Estimated by a model fitted to DFT

We ran ML-r2SCAN+rVV10 on a film of FeSi (110) (P2_13) on ThSe2 (101) (Pnma) and found that its work of separation is 1.2 J/m².

When a film of Mo5Ge3 (100) (I4/mcm) on HoTe (100) (Fm-3m) is calculated with ML-r2SCAN+rVV10, the work of separation is 1.8 J/m².

When a film of K2O (111) (Fm-3m) on YI3 (0001) (R-3) is calculated with ML-r2SCAN+rVV10, the work of separation is 0.2 J/m².

We ran ML-r2SCAN+rVV10 on a film of Ta2C (10-10) (P-3m1) on FeCo (110) (Pm-3m) and found that its work of separation is 5.2 J/m².

We ran ML-r2SCAN+rVV10 on a film of YPt3 (111) (Pm-3m) on PbClF (001) (P4/nmm) (remark: this method failed a lab check: work of separation) and found that its work of separation is 0.8 J/m².

We ran ML-r2SCAN+rVV10 on P6/mmm LaGa2(10-11) on P63/mmc Ti2AlC(0001) and found that its work of separation is 3 J/m².

When HfSi2 (101) covered by W (110) is calculated with ML-r2SCAN+rVV10 (remark: this method has passed no lab check, and failed one on pairs that react), the work of separation is 3.9 J/m².

When a film of C (0001) (P6_3/mmc) on SrS2 (100) (I4/mcm) is calculated with ML-r2SCAN+rVV10 (remark: this method failed a lab check: work of separation), the work of separation is 0.3 J/m².